strontium hexafluorosilicate [R-3] by ML-r2SCAN → static dielectric constant κ 5.26
Ni1 O5 Ti2 [Cmcm], Ni$_\text{i}$ migration, ion charge: 2, path: the easiest by ML-r2SCAN on a learned potential's paths → migration energy ΔE$_m$ 1.36 eV
MnZnN2 [I-42d], (001) surface by ML-r2SCAN+rVV10 → surface formation energy 1.65 J m-2
Bi2 S1 Te2 [R-3m] by ML-GW (G0W0@r2SCAN) → estimated VBM–CBM gap 0.74 eV